Estimates for ideal, clean interfaces

[ML-predicted r²SCAN+rVV10] orthorhombic Nb2C(100) on top of hexagonal BeO(10-10) (remark: this method failed a lab check: work of separation): work of separation = 1.43 J/m2
[ML-predicted r²SCAN+rVV10] CsCl-type PrCd(111) on top of cubic Cu3Au(111): work of separation = 2.38 J/m2
[ML-predicted r²SCAN+rVV10] orthorhombic Ta5B6(010) on top of orthorhombic Ag2GeS3(110) (remark: this method failed a lab check: work of separation): work of separation = 3.08 J/m2
[ML-predicted r²SCAN+rVV10] Fd-3m Si(100) on Pca21 PtGeSe(100): work of separation = 2.05 J/m2
[ML-predicted r²SCAN+rVV10] monoclinic Nb2O5(100) on top of rhombohedral ZnPdF6(0001): work of separation = 0.44 J/m2
[ML-predicted r²SCAN+rVV10] In(101) bonded to FeSi-structured CoSi(110) (remark: this method has passed no lab check, and failed one on pairs that react): work of separation = 1.6 J/m2
[ML-predicted r²SCAN+rVV10] Fm-3m Co2FeGa(111) on Pnma Pt2Ge3(100): work of separation = 3.8 J/m2
[ML-predicted r²SCAN+rVV10] trigonal Ag2BaS2(10-11) on top of rhombohedral SmSI(0001): work of separation = 0.32 J/m2